{"formula": "LaMgInTe3", "sg": "Cmcm", "xc": "ML-HSE06", "high-frequency dielectric constant ε∞": 8}
{"formula": "amorphous SiO2/HfO2 with a mixed-oxide dipole layer (50% Ga, 50% Pr)", "xc": "ML-r2SCAN", "remark": "a learned potential made the glass; this method failed a lab check; the HfO2 is largely crystalline", "threshold voltage shift [V]": -0.33}
{"formula": "Ra2NBr", "sg": "R-3m", "xc": "ML-HSE06", "high-frequency dielectric constant ε∞": 4.8}
{"formula": "CsCaVO4", "sg": "P21/m", "xc": "ML-r2SCAN", "r2SCAN-calculated ε_inf": 2.9}
{"formula": "CdSb2S4", "sg": "C2/m", "xc": "ML-r²SCAN+rVV10", "static relative permittivity": 27}
{"formula": "Rb4CuAgP2", "sg": "C2/m", "xc": "ML-r²SCAN+rVV10", "estimated Eg [eV]": 1.3}
{"formula": "Ti6VIr5", "sg": "Immm", "case": "(001) surface", "xc": "ML-r2SCAN", "E_ads of CO (r2SCAN) [eV]": -2.6}
{"formula": "amorphous Ge39S46Te15", "xc": "ML-r²SCAN+rVV10", "remark": "a learned potential made the glass", "mass density (ρ) [g/cm^3]": 3.7}